Compound & Space group & System & Theory & Remark & Result \\
\hline
BaSe (100)/Sm2O2S (0001) heterojunction, coincidence cell 2 & - & - & ML-r2SCAN+rVV10 with HSE06 band edges & 4f levels left out & E_v(BaSe) - E_v(Sm2O2S) 0.73 eV \\
Pt3Y2Sb2 & P-3m1 & - & ML-DFT (r2SCAN) & - & formation enthalpy -1.11 eV atom⁻¹ \\
GeN & P63/mmc & - & ML-DFT (r2SCAN) & - & estimated bandgap energy 1.09 eV \\
IrSbSe4 & P-1 & temperature: 300 & ML-r2SCAN+rVV10 & - & isotropic average of the lattice thermal conductivity tensor at 300 K without isotopic disorder (phonon Boltzmann equation, r2SCAN meta-GGA) 3.9 W/(m·K) \\
Sc3GeTe2 & C2/c & - & ML-r2SCAN+rVV10 & - & free-carrier plasma frequency 3.27 eV \\
SrMg5Bi4 & P-3m1 & temperature: 300 & ML-DFT (r2SCAN) & - & isotropic average of the lattice thermal conductivity tensor at 300 K without isotopic disorder (phonon Boltzmann equation, r2SCAN meta-GGA) 1.23 W/(m·K) \\
Zr (0001) grown on ZnSnF6 (01-12) & - & - & ML-r2SCAN+rVV10 & this method failed a lab check & work of separation W_sep 4.54 J/m2 \\
Ag8In2Ge & Immm & - & ML-DFT (r2SCAN) & - & formation enthalpy 0.03 eV atom⁻¹ \\